ML estimates (not simulated directly):

Y8NiAg2 (C2/m) / ML-DFT (r2SCAN) / Debye temperature: 224 K
AsPSi (P2_1) / ML-r2SCAN+rVV10 and r2SCAN / highest transverse thin-film piezoelectric coefficient e_31,f: 0.108 C/m2
La2RhAu (R-3m) / ML-DFT (r2SCAN) / ρλ figure of merit along the worst transport axis: 22.0 ×10⁻¹⁶ Ω m²
K3P2S8Y (P2_1/c) / ML-DFT (r2SCAN) / E_g (r2SCAN, no SOC): 2.69 eV